A fitted model's guesses for materials that may not exist (not calculations):

formula; symmetry; case; functional; remark; result
Ti₀.₅₉Ge₀.₄₁O₂ glass; -; -; ML-r²SCAN with HSE06's shift; "a learned potential made the glass; this method failed a lab check"; predicted Tauc band gap 4.3 eV
trigonal Ba₆N₃ICl₂; P3̄m1, trigonal; -; ML-DFT (r2SCAN); -; Tr(κL)/3 of the isotopically pure material at 300 K (BTE, r2SCAN functional) 1.2 W m⁻¹ K⁻¹
Zn3TeSe2; Cc; -; ML-r²SCAN and r²SCAN+rVV10; -; static dielectric constant κ 10
amorphous Ti42B36Ca22 oxide; -; -; ML-DFT (r2SCAN); a learned potential made the glass; static relative permittivity 14
BaTe; P63mc; Te on Ba's site; ML-DD-RSH-CAM; further charges may be stable; acceptor level (0/-1) above Ev 1.9 eV
cubic TiPtSn(110)/cubic La₂Zr₂O₇(110); -; -; ML-r²SCAN+rVV10 with HSE06 band edges; -; valence band lineup (film measured from the substrate) 3.4 eV
KBa7Bi3Se3; R3; Gd on Bi's site, in the growth that favours it most; ML-r²SCAN with HSE06 band edges; further charges may be stable; formation energy ΔEf with the Fermi level at the center of the bandgap 2.2 eV
K(110) on Si-ended RuSi(111) (caesium chloride structure); -; -; ML-r²SCAN+rVV10; this method failed a lab check; interfacial work of separation 1.3 J/m2
BeMgVF6; P42/nmc; -; ML-r²SCAN+U and HSE06; -; static dielectric constant κ 4.7
orthorhombic Zr₃ZnS; Cmcm, orthorhombic; (1 3 1) surface; ML-DFT (LDA); -; surface energy σ 1.8 J/m2
KRh2GeAs; Cmcm; (010) surface; ML-DFT (r2SCAN); -; work function φ 1.5 eV
junction between In₀.₁₈₇₅Al₀.₀₆₂₅Ga₀.₇₅As and In₀.₁₂₅Al₀.₈₁₂₅Ga₀.₀₆₂₅As₀.₈₁₂₅P₀.₁₈₇₅, strained to Si (110); -; -; ML-HSE06 + SOC; this method failed a lab check; valence band lineup (first layer measured from the second layer) 0.6 eV
rhombohedral Mg₂FeAlTi₂(VO₄)₆; R3, rhombohedral; (011̄2) surface; ML-r²SCAN+U; -; surface energy σ 0.7 J/m2
Sc₃CoC₄/diamond(001) interface; -; -; ML-DFT (r2SCAN); -; interface energy 3.2 J/m2
hexagonal Hf; P6/mmm, hexagonal; Si at infinite dilution; ML-DFT (r2SCAN); -; solution energy E_sol (elemental solute reference) -0.6 eV
Tl4SiS4; Cc; (13-3) surface; ML-DFT (r2SCAN); -; surface energy σ 0.1 J/m2